Estimated by a model fitted to DFT

* 4H-SiC (space group P63mc), S on Si's site next to vanadium (V, which isn't a vacancy) on C's site: estimated HSE06 binding energy (positive if they attract) (S_Si(0) + vanadium_C(-1) → S_Si–vanadium_C(-1)) 1.82 eV